{"formula": "C5H14AsF3O2Zr2", "sg": "P-1, triclinic", "xc": "ML-r2SCAN+rVV10", "hole effective mass [mₑ]": 8}
{"formula": "Co7Sb2O12", "sg": "C2", "xc": "ML-r2SCAN+U", "hole effective mass [mₑ]": 7}
{"formula": "K2GaPO3Cl4", "sg": "P21/c", "xc": "ML-r2SCAN+U", "hole effective mass [mₑ]": 15}
{"formula": "lutetium aluminum oxide (LuAl3O6)", "sg": "R-3, rhombohedral", "case": "carriers: holes", "xc": "ML-HSE06 with spin-orbit coupling where it matters, averaged at 300 K, over all directions", "direction-averaged hole mass from HSE06 [mₑ]": 3.0}
{"formula": "PNO4F2", "sg": "C2/c", "xc": "ML-r2SCAN", "hole effective mass [mₑ]": 16}
{"formula": "KNbWO5F2", "sg": "Pmn21", "xc": "ML-r2SCAN", "hole effective mass [mₑ]": 2.7}
{"formula": "Mg2Ta2O7", "sg": "C2/m", "xc": "ML-r2SCAN", "hole effective mass [mₑ]": 2.4}
{"formula": "RbMgNb3P2O14", "sg": "C2/m, monoclinic", "xc": "ML-r2SCAN", "hole effective mass [mₑ]": 7}